Machine-learning estimates, not calculations

m-HfO2, Lu substituting for Hf paired with As occupying one O site at nearest-neighbour distance by ML-predicted HSE06 -> E_B (neutral) 2.41 eV
alpha-Al2O3, P on the O sublattice adjacent to P substituting for Al by estimated HSE06 -> association energy for P_Al(0) + P_O(-1) → P_Al–P_O(-1) 2.02 eV
quartz (SiO2) in P3221, interstitial K with the As_Si substitutional defect as its nearest neighbour by ML-predicted HSE06 -> binding energy at E_F = the valence band's top -1.13 eV
diamond cubic Si, single Ni interstitial as a nearest neighbour of P substituting for Si by surrogate HSE06 -> fixed-charge binding energy (q = +1) -0.08 eV
Hf0.5Zr0.5O2 in hafnia's polar orthorhombic form, with Hf and Zr in alternate (001) planes, F_O substitution paired with scandium on the zirconium site by ML-predicted HSE06 -> binding energy (positive if they attract) (F_O(+1) + Sc_Zr(-1) → F_O–Sc_Zr(0)) 0.43 eV
beta-Ga2O3 in C2/m, sodium interstitial beside zinc substituting for gallium by estimated HSE06 -> binding energy (attraction positive) for Zn_Ga(-1) + Na_i(+1) → Zn_Ga–Na_i(0) 0.72 eV
zinc-blende SiGe, Ag_Si-P_Si pair, an ordered alloy by estimated HSE06 -> reaction energy gain for Ag_Si(-1) + P_Si(+1) → Ag_Si–P_Si(0) 0.47 eV
beta-Si3N4, C_N-Mg_Si pair by estimated HSE06 -> neutral complex dissociation energy 1.87 eV
bulk 2H-WSe2, Na_W-Ti_W pair by estimated HSE06 -> binding energy associated with Na_W(0) + Ti_W(0) → Na_W–Ti_W(0) 1.05 eV
β-SiC, nearest-neighbour configuration of one P atom in place of a host C atom and Pt on the C sublattice by surrogate HSE06 -> equilibrium binding energy at the valence band's top -1 eV
fluorite CeO2, C on Ce's site next to F on O's site by ML-estimated HSE06 -> energy lowering upon pairing, C_Ce(+3) + F_O(+1) → C_Ce–F_O(+4) 0.24 eV
molybdenite (MoS2) in P63/mmc, Cl on S's site next to interstitial Co by ML-estimated HSE06 -> fixed-charge binding energy for Cl_S(0) + Co_i(0) + e⁻ → Cl_S–Co_i(-1) 0.29 eV